Estimated by a model fitted to DFT

[estimated r2SCAN+rVV10] PtAl (100) with a HgIn (01-12) overlayer: W_sep = 1.76 J m-2
[estimated r2SCAN+rVV10] R-3m BaTiF6(11-20) on Fm-3m SnTe(100): W_sep = 0.21 J m-2
[estimated r2SCAN+rVV10] P63/mmc Co(10-10) on Cmcm NiB(010): W_sep = 3.53 J m-2
[estimated r2SCAN+rVV10] PdCoO2 (01-12) with a Ni (100) overlayer: W_sep = 3.08 J m-2
[estimated r2SCAN+rVV10] TmIn3 (111) with an YB6 (111) overlayer: W_sep = 1.55 J m-2
[estimated r2SCAN+rVV10] Fm-3m Cu(100) on Pm-3m LaAlO3(100) (remark: this method failed a lab check: work of separation): W_sep = 1.31 J m-2
[estimated r2SCAN+rVV10] KLuS2 (0001) with a BeS (110) overlayer: W_sep = 0.24 J m-2
[estimated r2SCAN+rVV10] R-3m Ti5Al2C3(0001) on Fm-3m SrF2(111) (remark: this method failed a lab check: work of separation): W_sep = 0.89 J m-2
[estimated r2SCAN+rVV10] Nd2O2S (0001) with a Sn (101) overlayer (remark: this method failed a lab check: work of separation): W_sep = 0.61 J m-2
[estimated r2SCAN+rVV10] Ti9Se2 (010) with a Ti3Se4 (10-10) overlayer: W_sep = 1.63 J m-2
[estimated r2SCAN+rVV10] Ta (110) with a Ta2Se (001) overlayer: W_sep = 1.93 J m-2
[estimated r2SCAN+rVV10] Ni5Ge3 (100) with a RuO2 (100) overlayer: W_sep = 2.36 J m-2
[estimated r2SCAN+rVV10] Ba3As2O8 (0001) with an YSe (100) overlayer (remark: this method failed a lab check: work of separation): W_sep = 0.47 J m-2
[estimated r2SCAN+rVV10] BeO (11-20) with a Rh (100) overlayer (remark: this method failed a lab check: work of separation): W_sep = 0.96 J m-2
[estimated r2SCAN+rVV10] P42/nmc ZrO2(101) on R-3m RbHoSe2(0001): W_sep = 0.22 J m-2
[estimated r2SCAN+rVV10] Ti2C (100) with an YSb (100) overlayer: W_sep = 2.09 J m-2
[estimated r2SCAN+rVV10] interface between Li (110) and Al2SiO5 (001) (remark: this method failed a lab check: a work of adhesion's change between two substrates): W_sep = 1.58 J m-2
[estimated r2SCAN+rVV10] IrGe (011) with a ZrSi (010) overlayer: W_sep = 2.67 J m-2
[estimated r2SCAN+rVV10] interface between Zr (0001) and PdCoO2 (01−12) (remark: this method has passed no lab check, and failed one on pairs that react): W_sep = 4.18 J m-2
[estimated r2SCAN+rVV10] Ir2P (100) with a SrMg (100) overlayer: W_sep = 3.65 J m-2
[estimated r2SCAN+rVV10] Fm-3m CoSi2(110) on P-62m TaN(10-10): W_sep = 3.68 J m-2
[estimated r2SCAN+rVV10] I4/mmm WSi2(110) on Pnma Ni3B(010): W_sep = 4.97 J m-2
[estimated r2SCAN+rVV10] MgSiAs2 (110) with a HfC (100) overlayer (remark: this method failed a lab check: work of separation): W_sep = 1.4 J m-2
[estimated r2SCAN+rVV10] BiPO4 (0001) with a ScVO4 (100) overlayer: W_sep = 0.86 J m-2
[estimated r2SCAN+rVV10] Bi2Sn2O7 (110) with a Pt (110) overlayer (remark: this method failed a lab check: work of separation): W_sep = 1 J m-2
[estimated r2SCAN+rVV10] CaCd2Sb2 (0001) with a MgAg (100) overlayer (remark: this method failed a lab check: work of separation): W_sep = 1.18 J m-2
[estimated r2SCAN+rVV10] Pm-3m ScPt(111) on P63/mcm Y5Si3(0001): W_sep = 3.17 J m-2
[estimated r2SCAN+rVV10] YPt2 (100) with a CoSi2 (110) overlayer: W_sep = 3.49 J m-2
[estimated r2SCAN+rVV10] Na3P (10-10) with a Ba2TiSi2O8 (100) overlayer: W_sep = 0.96 J m-2
[estimated r2SCAN+rVV10] interface between Cu3Au (111) and AlF3 (11−20) (remark: this method failed a lab check: a work of adhesion's change between two substrates): W_sep = 0.3 J m-2
[estimated r2SCAN+rVV10] Fm-3m Rh2P(111) on Pm-3m YB6(111): W_sep = 2.18 J m-2
[estimated r2SCAN+rVV10] TiB2 (10-12) with a VH2 (110) overlayer: W_sep = 3.83 J m-2